These notes report only estimates from a machine-learned model of what the named methods would give, not calculations or measurements. Some random noise has been added.

In estimated r2SCAN+rVV10, the work of separation (relaxed separated slabs minus the joined interface, per unit area, with the impurity on its preferred side) associated with the interface between Ta(110) and molybdenum disilicide-type MoSi2(001) containing F at a dose of 9.8e14 cm^-2 (remark: this method has passed no lab check, and failed one on pairs that react) is 0.3 J/m2.
For a vacancy on the Ga sublattice adjacent to the Sn-on-Ga substitution in zinc-blende GaP, the complex binding energy (sum of the two neutral formation energies minus that of the neutral pair) at the estimated HSE06 level of theory is 2.05 eV.
Our estimated HSE06 estimate of the defect-pair binding energy (all species neutral, positive for attraction) for Ge (Fd-3m) containing a single Ag interstitial and one Sr atom in place of a host Ge atom as nearest neighbours is 2.55 eV.
Based on estimated r2SCAN, the separation energy per unit area (after relaxation, impurity kept on the side that minimizes the energy) for the interface between Ru(0001) and X2 oxyorthosilicate-type Y2SiO5(-111) containing 4.0e14 Cr atoms per square centimetre (remark: not checked against measurements) is estimated at 1.3 J/m².
The estimated HSE06 binding energy for litharge-type SnO containing the Hf interstitial and C at an interstitial site as nearest neighbours (remark: all defects neutral) is about 1.2 eV.
The dopant segregation energy (best interface site relative to the semiconductor interior, negative if the interface is preferred) obtained with estimated r2SCAN for Si at a site normally held by Ge where YPd3 (relaxed from COD 1522384) meets Ge(001) (remark: an idealized interface) is -0.3 eV.
When Sb occupying one Zr site and the F interstitial in adjacent positions in the monoclinic ZrO2 lattice is treated with estimated HSE06, the binding energy (energy released when two neutral defects form a neutral pair) is 4.1 eV.
The entry for the Au_i defect at the interface of Ru2Si (Co2Si type) on SiGe(110) (remark: an idealized interface) records the estimated r2SCAN interfacial segregation energy as about -2.4 eV.
The entry for the RuAl(110)/W-ended WC(0001) (tungsten carbide structure) junction incorporating S at a dose of 4.8e14 cm^-2 (remark: not checked against measurements) records the estimated r2SCAN relaxed film-substrate work of separation as 1.4 J/m2.
Turning to Ga(010) in contact with NaF(001) (rock salt structure) across an interface containing an amount of F equivalent to 1/3 ML (remark: not checked against measurements), the estimated r2SCAN film-substrate work of separation (including relaxation, with the impurity remaining on the surface where it is more stable) amounts to 0.2 J/m2.
For the work of separation (relaxed, with the impurity staying on whichever surface gives the lower energy) for Pd(001) bonded to Li3PO4(010) (lithiophosphate structure) with 0.83 ML of Mn in between (remark: not checked against measurements), the estimated r2SCAN value is 0.9 J/m².
The value we adopt for the estimated HSE06 pair binding energy (neutral charge states, negative if unbound) of the nearest-neighbour pair of an extra C atom between lattice sites and one Ag atom in place of a host W atom in bulk 2H-WS2 is 1.3 eV.
With estimated r2SCAN+rVV10, the work of adhesion (energy per area to part the interface into relaxed surfaces, leaving the impurity where the energy is lower) for CuAu(101) on tetragonal zirconia-type ZrO2(001) with F at a dose of 1.0e15 cm^-2 where the two meet (remark: this method failed a lab check: a work of adhesion's change between two substrates) is 1.67 J/m².
Estimated HSE06 puts the binding energy (cost of moving the two defects far apart, all species neutral) for the nearest-neighbour configuration of a single Cu atom replacing Si and the Hf_i defect in Si (Fd-3m) at about 2.4 eV.
Next is the Cd(0001)/HfO2(001) (tetragonal zirconia structure) interface after the addition of Cl at an areal density of 5.6 nm^-2 (remark: this method failed a lab check: a work of adhesion's change between two substrates), where estimated r2SCAN+rVV10 puts the relaxed work of separation (cost per unit area of detaching the film, with the impurity on the more favourable face) at about 0.6 J/m2.
Within the estimated r2SCAN approximation, the impurity-modified work of separation for an interface holding 7.1 O atoms per square nanometre between Ru(0001) and tungsten carbide-type TaN(10-10) (remark: not checked against measurements) takes the value 0.6 J/m2.
